A fitted model's guesses for known or invented materials (not calculations)

1. crystalline ZrPt/amorphous HfSiO4: ML-DFT (r2SCAN) (remark: a learned potential made the glass; this method failed a lab check) gate electrode EWF 4.1 eV
2. W3Cu on amorphous Al2O3: ML-DFT (r2SCAN) (remark: a learned potential made the glass; this method failed a lab check) gate electrode EWF 4.1 eV
3. crystalline Ni3YN4/amorphous HfO2: ML-DFT (r2SCAN) (remark: a learned potential made the glass; this method failed a lab check) gate electrode EWF 4.0 eV
4. Ta3Ti on amorphous HfSiO4 with 2 O/nm² between them: ML-DFT (r2SCAN) (remark: a learned potential made the glass; this method failed a lab check) gate electrode EWF 4.1 eV